Machine-learning estimates, not calculations

estimated r2SCAN+rVV10 predicts that Ga (001) with a Cu3Al (100) overlayer has an interfacial work of separation of 2.14 J/m².

estimated r2SCAN+rVV10 predicts that Fm-3m Ag(100) on Pnma Ru2Si(001) has an interfacial work of separation of 2.41 J/m².